# A fitted model's guesses for materials that may not exist

AlCuMg14O16 (Pmmm, No. 47) was studied in ML-r2SCAN shifted to the HSE06 gap, where its Abbe number equals 53.5.